compound & symmetry & system & method & remark & result \\
\hline
Ni₂AuSb & #43 & - & ML-r2SCAN, quasi-harmonic to first order & - & mean linear thermal expansion coefficient at room temperature from r2SCAN 17.6 ppm/K \\
Hf–Sc–O glass (21.1 at.% Hf, 14.7 at.% Sc and 64.2 at.% O) & - & - & ML-r2SCAN+rVV10 & a learned potential made the glass & modulus of elasticity 145 GPa \\
ScAg₂Zn₁₀ & #69 & neutral Zn vacancy (V_Zn), Zn-rich regime & ML-r²SCAN & - & formation energy 0.70 eV \\
CuZn(110) bonded to LaGaO₃(010) & - & - & ML-r2SCAN+rVV10 & this method failed a lab check & work of separation (WoS) 1.97 J m⁻² \\
Sc₂HfGe₃ & #63 & - & ML-r²SCAN & - & formation energy from the elements -0.80 eV/atom \\
Al–B–O–N glass (47.6 at.% Al, 2 at.% B, 2.5 at.% O and 47.9 at.% N) & - & - & ML-r²SCAN & a learned potential made the glass & DC dielectric constant 10.3 \\
BaSrLi₂Cr₂Br₆F₆ & #5 & evaluated at temperature T = 300 K & ML-r2SCAN+U & - & monoisotopic lattice thermal conductivity 0.86 W m-1 K-1 \\
amorphous Si58Ta42 oxide & - & - & an ML model of a learned potential & - & dens. 4.16 g/cm³ \\
Li₅Zn & #189 & (101̄0) face & ML-r²SCAN & - & electron work function 2.94 eV \\
InGaP (In content 43.75%)/AlGaAs (Al content 37.5%) heterojunction, pseudomorphic on GaP(001) & - & - & ML-HSE06 + SOC & this method failed a lab check & valence band step from Al₀.₃₇₅Ga₀.₆₂₅As to In₀.₄₃₇₅Ga₀.₅₆₂₅P -0.32 eV \\
Ti₈PdCu₃ & #123 & - & ML-HSE06 & - & estimated energy band gap 0.00 eV \\
NaInGe2O6 & C2/c & - & ML-r²SCAN & - & estimated energy band gap 3.27 eV \\
SrPb₃I₄F₄ & #99 & - & ML-r²SCAN & - & hole effective mass m_p* 1.01 mₑ \\
CuMg4O4F & P3m1 & - & ML-r2SCAN+U & - & modulus of rigidity 67 GPa \\
Na2ZnSi2O6 & Fdd2 & - & ML-r²SCAN & - & estimated energy band gap 4.54 eV \\
KMn7B3O14 & Cmc21 & - & ML-r2SCAN+U & - & m_e* 8.5 mₑ \\
SrPd & Cmcm & (001) surface & ML-r²SCAN & - & electron work function 2.93 eV \\
Zr₂InN(0001) [P6₃/mmc] on top of Ti₂C(100) [Fd3̄m] & - & - & ML-r2SCAN+rVV10 & this method failed a lab check & work of interfacial separation 3.54 J m⁻² \\
AlAs(110)/ZrRuSi interface & - & - & ML-r2SCAN with HSE06 band edges & this method failed a lab check & n-SBH 0.73 eV \\
Zr–Si–Ta–O glass (13.1 at.% Zr, 10.9 at.% Si, 8 at.% Ta and 68 at.% O) & - & - & ML-r2SCAN+rVV10 & a learned potential made the glass & modulus of elasticity 90 GPa \\
TbMg(100) [Pm3̄m] on top of PtSi(101) [Pnma] & - & - & ML-r2SCAN+rVV10 & this method failed a lab check & work of interfacial separation 3.60 J m⁻² \\
GaAs covered by a-Si₀.₇Hf₀.₃O₂ & - & - & ML-r2SCAN with hybrid band edges & a learned potential made the glass; this method failed a lab check & conduction band step from GaAs to Si₀.₇Hf₀.₃O₂ 3.36 eV \\
LiNbO3-type magnesium metastannate & - & O vacancy hopping, ion charge: -2, path: the easiest & ML-HSE06 on a learned potential's paths & - & E_m 1.31 eV \\
In₀.₇₅Ga₀.₂₅As₀.₃₇₅P₀.₆₂₅/Hg₀.₃₁₂₅Zn₀.₆₈₇₅Se₀.₁₂₅Te₀.₈₇₅ heterojunction, pseudomorphic on InP(001) & - & - & ML-HSE06 + SOC & this method failed a lab check & conduction band step from In₀.₇₅Ga₀.₂₅As₀.₃₇₅P₀.₆₂₅ to Hg₀.₃₁₂₅Zn₀.₆₈₇₅Se₀.₁₂₅Te₀.₈₇₅ 0.49 eV \\